Surrogate-model predictions

[ML-estimated HSE06] zinc-blende InP, As_In-O_P pair (remark: shallow levels aren't counted): E(0/-1) − E_VBM = 1.31 eV
[surrogate HSE06] β-Si3N4, Ga on N's site next to interstitial Li (remark: shallow levels aren't counted): thermodynamic -1/-3 level above the valence band = 5.7 eV
[estimated HSE06] diamond cubic Si (Fd-3m), interstitial Cr atom with the Sr-on-Si substitution as its nearest neighbour: energy gain upon Sr_Si(0) + Cr_i(+1) → Sr_Si–Cr_i(+1) = 1.11 eV
[ML-HSE06] crystalline InGaZnO4, with Ga and Zn ordered in rows, Na substituting for In next to Sr at a site normally held by Zn (remark: shallow levels aren't counted): energy of the +1/0 transition above the valence band top = 0.41 eV
[surrogate HSE06] zinc-blende GaAs, nearest-neighbour pair of one C atom in an interstitial position and substitutional F on the As site (remark: shallow levels aren't counted): +2/+1 transition level relative to the CBM (downward) = 1.1 eV
[estimated HSE06] wurtzite AlN (P63mc), Fe_Al-V_N complex (remark: shallow levels aren't counted): transition level above valence band (+3/+2) = 0.39 eV
[surrogate HSE06] Si2N2O (Cmc21), interstitial Be atom adjacent to a single Si vacancy: energy lowering upon pairing, v_Si(-2) + Be_i(0) → v_Si–Be_i(-2) = 5.89 eV
[ML-hybrid DFT (HSE06)] 4H-carborundum, pair made of vanadium incorporated on the Si sublattice and Br incorporated on the Si sublattice: Eb (positive if bound) for Br_Si[+2] + vanadium_Si[0] ⇌ (Br_Si–vanadium_Si)[+2] = 0.59 eV
[surrogate r2SCAN] C (Fd-3m), Ag_C-V_C pair with charge +1, diamond-cubic: hopping barrier for long-range diffusion = 8.63 eV
[estimated HSE06] SnO2 (P42/mnm), mobile interstitial Fe, q = 0, rutile: diffusion barrier = 0.34 eV
[ML-predicted HSE06] monoclinic HfO2 (P21/c), S substituting for O next to interstitial Fe: binding energy (positive if they attract) (between neutral defects) = 0.46 eV
[surrogate r2SCAN] zinc-blende CdTe, -1 state of N(i): migration energy = 0.9 eV
[ML-HSE06] MgO (Fm-3m), vacancy left by a missing O atom next to a vacancy left by a missing O atom (remark: shallow levels aren't counted): +1/0 level, VBM-referenced = 3.91 eV
[ML-estimated HSE06] BN (F-43m), 1NN complex of the Ge_B substitutional defect with Ga substituting for B: binding energy of the pair in charge state -1 = 0.64 eV
[surrogate HSE06] alpha-quartz SiO2 (P3221), extra F atom between lattice sites as a nearest neighbour of Ag at a site normally held by Si: pair binding energy at total charge -2 = 0.74 eV
[estimated HSE06] monoclinic ZrO2 (P21/c), first-neighbour pair formed by a vacancy left by a missing O atom and the V_Zr defect: fixed-charge binding energy for v_O(+2) + v_Zr(-4) → v_O–v_Zr(-2) = 3.08 eV
[ML-HSE06] wurtzite GaN, nearest-neighbor pair of substitutional antimony on the gallium sublattice and an iron atom occupying a gallium site (remark: shallow levels aren't counted): transition level above valence band (+2/+1) = 1.77 eV
[ML-r2SCAN] zircon, ZrSiO4, Sn atom at an interstitial site [+4]: migration barrier = 1.29 eV
[ML-HSE06] monoclinic Ga2O3, S replacing an O atom next to a Be_i interstitial: binding energy associated with S_O(+4) + Be_i(+2) → S_O–Be_i(+6) = -1.84 eV
[estimated r2SCAN] HfZrO4, 0 state of Fe interstitial, ordered ferroelectric: energy barrier for diffusion (excluding formation) = 1.44 eV
[ML-predicted HSE06] zinc-blende SiGe (F-43m), gallium at a germanium site paired with substitutional zinc on the silicon sublattice, an ordered alloy: binding energy of the neutral pair = 0.39 eV
[surrogate r2SCAN] ZnSe (F-43m), +1 state of interstitially diffusing Si, zinc-blende: hopping barrier for long-range diffusion = 0.65 eV
[surrogate HSE06] ZnTe (F-43m), nearest-neighbor pair of titanium replacing a zinc atom and substitutional silver on the zinc sublattice: binding energy evaluated at the valence band's top = 0.35 eV
[ML-predicted HSE06] zinc-blende AlAs, Cl_As-Si_Al pair (remark: shallow levels aren't counted): position of the +2/+1 level above the VBM = 0.74 eV
[ML-estimated HSE06] alpha-Al2O3, complex of carbon substituting for oxygen and interstitial nitrogen (remark: shallow levels aren't counted): energy of the -1/-3 transition above the valence band top = 5.56 eV
[ML-estimated HSE06] hexagonal La2O3 (P-3m1), O at a site normally held by La next to a single Co interstitial (remark: shallow levels aren't counted): distance of the -2/-3 level below the conduction band = 1.31 eV
[ML-HSE06] hafnon, HfSiO4, nearest-neighbor pair of a Sn atom occupying a Si site and Ga at a Hf site (remark: shallow levels aren't counted): energy of the -1/-3 transition below the conduction band bottom = 1.28 eV
[ML-HSE06] wurtzite BeO, vacancy left by a missing Be atom and Sc on the Be sublattice on neighbouring sites (remark: shallow levels aren't counted): -1/-3 ionization level above the VBM = 8.99 eV
[ML-HSE06] rutile TiO2, Al on Ti's site next to Ta on Ti's site: fixed-charge binding energy (q = -1) = 0.07 eV
[ML-predicted HSE06] bixbyite In2O3 (Ia-3), La on In's site next to Ti on In's site (remark: shallow levels aren't counted): +2/+1 thermodynamic level below the CBM = 2.42 eV
[ML-HSE06] rhombohedral LaAlO3, Ge on La's site next to W on Al's site: energy gain upon Ge_La(-1) + W_Al(-1) → Ge_La–W_Al(-2) = 1.06 eV
[ML-predicted r2SCAN] GeO2, interstitial Ba with charge +2, rutile: migration barrier = 1.25 eV